Machine-learning estimates, not calculations

{"compound": "tetragonal zirconium dihydride (112)/L12 trinickel silicide (110) interface", "method": "surrogate r2SCAN+rVV10", "interfacial work of separation [J/m^2]": 4.2}
{"compound": "P-6m2 NbN(10-10) on Pm-3m BaSnO3(110)", "method": "surrogate r2SCAN+rVV10", "remark": "this method failed a lab check: work of separation", "interfacial work of separation [J/m^2]": 1.5}
{"compound": "hexagonal zirconium(0001)/CsCl-type PrMg(111) interface", "method": "surrogate r2SCAN+rVV10", "interfacial work of separation [J/m^2]": 2.5}
{"compound": "hexagonal Nb4AlC3(0001)/trigonal CaMg2As2(0001) interface", "method": "surrogate r2SCAN+rVV10", "remark": "this method failed a lab check: work of separation", "interfacial work of separation [J/m^2]": 1.8}
{"compound": "hafnium oxide (111) (baddeleyite type) covered by osmium(0001)", "method": "surrogate r2SCAN+rVV10", "remark": "this method failed a lab check: a work of adhesion's change between two substrates", "interfacial work of separation [J/m^2]": 1.5}
{"compound": "Im-3m V(111) on R-3m RbSmSe2(0001)", "method": "surrogate r2SCAN+rVV10", "remark": "this method failed a lab check: work of separation", "interfacial work of separation [J/m^2]": 0.5}
{"compound": "hexagonal chromium aluminum carbide (0001)/cubic Cu3Au(111) interface", "method": "surrogate r2SCAN+rVV10", "interfacial work of separation [J/m^2]": 3.9}
{"compound": "orthorhombic Pd2B(010)/monoclinic molybdenum ditelluride (001) interface", "method": "surrogate r2SCAN+rVV10", "interfacial work of separation [J/m^2]": 1.1}
{"compound": "Ca(001) on SrSnO3(001) (orthorhombic perovskite structure)", "method": "surrogate r2SCAN+rVV10", "remark": "this method failed a lab check: a work of adhesion's change between two substrates", "interfacial work of separation [J/m^2]": 2.7}
{"compound": "hexagonal aluminum nitride (10-10)/yellow thallium iodide (010) interface", "method": "surrogate r2SCAN+rVV10", "interfacial work of separation [J/m^2]": 0.9}
{"compound": "V-terminated A15-type trivanadium silicide (001) covered by cobalt(0001)", "method": "surrogate r2SCAN+rVV10", "remark": "this method has passed no lab check, and failed one on pairs that react", "interfacial work of separation [J/m^2]": 4.1}
{"compound": "Fm-3m ThN(111) on Cmce CoGe2(110)", "method": "surrogate r2SCAN+rVV10", "interfacial work of separation [J/m^2]": 3.7}